Surrogate-model predictions

surrogate r²SCAN+rVV10 gives the cubic LaMg2 (111)/hexagonal La (0001) interface a work of separation per unit area of 1.8 J/m².

surrogate r²SCAN+rVV10 predicts that Fddd Ag2SeO4(011) on Pnma CaZrO3(001) has a work of separation per unit area of 1.4 J/m².

surrogate r²SCAN+rVV10 predicts that the D022 NbGa3 (101)/hexagonal LaBr3 (11-20) interface (remark: this method failed a lab check: work of separation) has a work of separation per unit area of 0.5 J/m².

surrogate r²SCAN+rVV10 gives the trigonal Ta2C (0001)/orthorhombic V3B4 (112) interface a work of separation per unit area of 5.3 J/m².

surrogate r²SCAN+rVV10 predicts that the orthorhombic PtF4 (010)/α-B6O (0001) interface has a work of separation per unit area of 5.4 J/m².

surrogate r²SCAN+rVV10 gives the hexagonal LaGa2 (0001)/tetragonal BaO2 (001) interface (remark: this method failed a lab check: work of separation) a work of separation per unit area of 5.6 J/m².

surrogate r²SCAN+rVV10 gives the bcc W (111)/Heusler Co2FeSi (111) interface a work of separation per unit area of 6.4 J/m².

surrogate r²SCAN+rVV10 gives the orthorhombic SrRuO3 (010)/cubic ScAl3 (110) interface a work of separation per unit area of 4.3 J/m².

surrogate r²SCAN+rVV10 predicts that BaO (001) with a Fe (110) overlayer (remark: this method failed a lab check: a work of adhesion's change between two substrates) has an interface separation energy of 0.9 J/m².

surrogate r²SCAN+rVV10 gives the rhombohedral Pt2Te3 (0001)/cubic Ti2C (111) interface a work of separation per unit area of 2.6 J/m².

surrogate r²SCAN+rVV10 predicts that the fcc Au (100)/cubic Mo3Ge (111) interface has a work of separation per unit area of 3.4 J/m².

surrogate r²SCAN+rVV10 gives F-43m GaP(110) on Pm-3m ScF3(110) a work of separation per unit area of 0.9 J/m².